ML-r²SCAN gives K2TcH9 [P-62m] an effective mass of electrons of 3.7 m0.
ML-r²SCAN predicts that RhY<sub>2</sub>Sb [No. 62] has a shear modulus of 34.9 GPa.
ML-r²SCAN+rVV10 gives P63/mmc V2AlC(0001) on I4/mcm Mo2B(101) (remark: this method failed a lab check) a work of separation (WoS) of 5.42 J/m^2.
ML-r²SCAN with HSE06 band edges predicts that ScIr2 on CdS(0001) (remark: this method failed a lab check) has a barrier height Φ<sub>Bn</sub> of -0.37 eV.